TlCrP2O7 in P-1 / ML-HSE06 hybrid DFT (remark: without LO-TO splitting) / top zone-centre optical mode 1262 cm-1
MgTa2PdO6 in C2/m / ML-r²SCAN+U (remark: without LO-TO splitting) / top zone-centre optical mode 809 cm-1
TbBiSe3 in Pnma / ML-r²SCAN+rVV10 (remark: without LO-TO splitting) / top zone-centre optical mode 197 cm-1
Lu2NiO4 in I4/mmm / ML-r2SCAN meta-GGA (remark: without LO-TO splitting) / top zone-centre optical mode 705 cm-1
CdZnSb4 in C2 / ML-HSEsol (remark: without LO-TO splitting) / top zone-centre optical mode 202 cm-1
TmHg in Pm-3m / ML-r2SCAN meta-GGA (remark: without LO-TO splitting) / top zone-centre optical mode 105 cm-1
Cd5BiB2 in I4/mcm / ML-r2SCAN meta-GGA (remark: without LO-TO splitting) / top zone-centre optical mode 697 cm-1
RbOH in P21/m / ML-r2SCAN meta-GGA (remark: without LO-TO splitting) / top zone-centre optical mode 3775 cm-1
TlCu3Se2 in P-1 / ML-r2SCAN meta-GGA (remark: without LO-TO splitting) / top zone-centre optical mode 217 cm-1
Nb12Ga3Si in Pmmm / ML-r2SCAN meta-GGA (remark: without LO-TO splitting) / top zone-centre optical mode 276 cm-1
YPSe4 in P21/c / ML-r²SCAN+rVV10 (remark: without LO-TO splitting) / top zone-centre optical mode 465 cm-1
Pd7Al12 in R3m / ML-r2SCAN meta-GGA (remark: without LO-TO splitting) / top zone-centre optical mode 385 cm-1
MgSi(AlO3)2 in R-3 / ML-r2SCAN meta-GGA (remark: without LO-TO splitting) / top zone-centre optical mode 823 cm-1
RbBi2Br7 in P-1 / ML-r²SCAN+rVV10 (remark: without LO-TO splitting) / top zone-centre optical mode 188 cm-1
MgCoSe2 in Pna21 / ML-HSEsol (remark: without LO-TO splitting) / top zone-centre optical mode 293 cm-1
Ba2Cd2AsPO in Cm / ML-r2SCAN meta-GGA (remark: without LO-TO splitting) / top zone-centre optical mode 367 cm-1